Ba1 Cu1 Sr1 Zn1 [R3m, #160], (10-11) face | ML-r2SCAN+rVV10 | surface energy γ 0.49 J/m^2
Au1 Br6 Ge2 Li1 [P1, #1], (1-11) face | ML-DFT (r2SCAN) | surface energy γ 0.08 J/m^2
Hf4 Tc2 Zn1 [Cmcm, #63], (023) face | ML-r2SCAN+rVV10 | surface energy γ 2.49 J/m^2
Ca1 Mg1 O6 Sr1 Te1 [Pc, #7], (010) face | ML-DFT (r2SCAN) | surface energy γ 1.41 J/m^2
As1 Cs1 Na2 [Pmmn, #59], (102) face | ML-r2SCAN+rVV10 | surface energy γ 0.33 J/m^2
C12H8Sn4Te2 [P21/c], (001) surface | ML-r2SCAN+rVV10 | surface energy γ 0.13 J/m^2
Cu2 Ga1 Sr5 [I4/mcm, #140], (213) face | ML-DFT (r2SCAN) | surface energy γ 0.53 J/m^2
Au1 Co1 Fe1 Rh1 [F-43m, #216], (100) face | ML-DFT (r2SCAN) | surface energy γ 1.75 J/m^2
Li2BeHfO4 [I-42m], (101) surface | ML-DFT (r2SCAN) | surface energy γ 0.99 J/m^2
CuZn2AlSe4 [I-42m], (001) surface | ML-DFT (r2SCAN) | surface energy γ 0.54 J/m^2
Ni2Ir3In [Cmmm], (001) surface | ML-DFT (r2SCAN) | surface energy γ 1.97 J/m^2
Cd3 I4 Se1 [I-4m2, #119], (116) face | ML-r2SCAN+rVV10 | surface energy γ 0.26 J/m^2